Machine-learning estimates:

With ML-r2SCAN meta-GGA, we obtain for amorphous Se53Si27Sn20 oxide (remark: a learned potential made the glass) a static dielectric constant of 7.7.